Approximate values: calculated results with some random noise added.

Using approximate hybrid DFT (HSE06), we find that the segregation energy E_seg from the Si0.75Ge0.25 interior for Tl in place of Ge or Si at the interface of Si0.75Ge0.25 on Si(001) (1.69×10¹⁴ per cm²) (remark: the alloy is an ordered stand-in) is 0.04 eV.
The approximate r2SCAN with HSE06 band edges data give the electron injection barrier for AlN(10-10) with a W overlayer (remark: this method failed its lab check) as 2.57 eV.
Density functional theory with approximate r2SCAN+rVV10 with HSE06 band edges puts the barrier height for holes going from SiC2N4 to BaS for the SiC2N4(100)/BaS(100) heterojunction at about -0.33 eV.
The short answer is that the approximate DFT (r2SCAN) migration energy (Em) for three-dimensional transport for La migration by the interstitial mechanism in AlAs (F-43m, zinc-blende, charge +3) (remark: In r2SCAN a form with the displaced host atom further from the guest, or the host further rearranged, lies up to 0.2 eV below the lowest compact form) is about 0.3 eV.
The value we adopt for the approximate dielectric-dependent hybrid + SOC barrier height for holes going from La0.5Y0.5Al0.75In0.25O3 to YScO3 of a La0.5Y0.5Al0.75In0.25O3/YScO3 heterostructure on a (001) La0.5Bi0.5Al0.5Sc0.5O3 substrate is -0.40 eV.
Applied to Ti2AlC on AlAs(001) (remark: this method failed a lab check: a barrier's change between two contacts on one III–V crystal; this method failed a lab check: a barrier's change between two nitrides or other such compounds on Si or Ge), approximate r2SCAN with HSE06 band edges gives the hole injection barrier as 1.43 eV.
Approximate hybrid DFT (HSE06) puts the Eb for p-type limit, EF = Ev (energy released on pairing) for a Ca-for-Ga substitution next to a Ga self-interstitial in hexagonal gallium(III) nitride at 2.62 eV.
Result for N on O's site next to a vacancy of O in InGaZnO4 (P2/m, an ordered alloy) (remark: the host may rearrange around N_O–v_O(+7); N_O–v_O(+7) may not be converged; N_O(+5) may not be converged), approximate PBE0 level, Eb for N_{O} (q = +5) + V_{O} (q = +2) ⇌ (N_{O}-V_{O}) (q = +7) (energy released on pairing): -1.89 eV.
